Approximate values from a learned model (not first-principles results).

When the cubic GaAs(110)/rhombohedral MoS2(0001) heterojunction is calculated with ML-r²SCAN+rVV10 with HSE06 band edges, the VBM of the film relative to the substrate is 0.37 eV. We ran ML-r²SCAN+rVV10 with HSE06 band edges on P4/nmm Ba2OTe(001) on P-3m1 ZrS2(0001) and found that its VBM of the film relative to the substrate is 1.25 eV. We ran ML-r²SCAN+rVV10 with HSE06 band edges on the cubic LiBr(110)/rhombohedral GaF3(01-12) heterojunction and found that its VBM of the film relative to the substrate is 4.76 eV. We ran ML-r²SCAN+rVV10 with HSE06 band edges on the tetragonal InGaSb2(100) [zincblende (110)]/Nb3N5(001) [Cmcm] heterojunction, lattice match 2 and found that its VBM of the film relative to the substrate is 1.45 eV. We ran ML-r²SCAN+rVV10 with HSE06 band edges on the hexagonal BN(0001)/tetragonal BaTiO3(110) heterojunction, lattice match 2 and found that its VBM of the film relative to the substrate is 0.87 eV. When the cubic CaTe(100)/cubic CdSe(100) heterojunction is calculated with ML-r²SCAN+rVV10 with HSE06 band edges, the VBM of the film relative to the substrate is 0.44 eV. When the tetragonal InGaP2(001) [zincblende (100)]/tetragonal BiOF(001) heterojunction is calculated with ML-r²SCAN+rVV10 with HSE06 band edges, the VBM of the film relative to the substrate is 3.26 eV. We ran ML-r²SCAN+rVV10 with HSE06 band edges on R-3m CdCN2(01-12) on Fm-3m Tl2PtCl6(110), fit 2 and found that its VBM of the film relative to the substrate is 1.77 eV. We ran ML-r²SCAN+rVV10 with HSE06 band edges on the SiO2(001) [P4_12_12]/tetragonal HgCdTe2(100) [zincblende (110)] heterojunction and found that its VBM of the film relative to the substrate is -3.63 eV. We ran ML-r²SCAN+rVV10 with HSE06 band edges on I-42d AgAlSe2(110) on Fm-3m Cs2SnCl6(110), fit 2 and found that its VBM of the film relative to the substrate is 2.60 eV. We ran ML-r²SCAN+rVV10 with HSE06 band edges on the rhombohedral Bi2Se3(0001)/SiO2(001) [I-42d] heterojunction, lattice match 3 and found that its VBM of the film relative to the substrate is 3.53 eV. When the rhombohedral Bi2Te2Se(0001)/rhombohedral NiBr2(0001) heterojunction is calculated with ML-r²SCAN+rVV10 with HSE06 band edges, the VBM of the film relative to the substrate is 1.79 eV.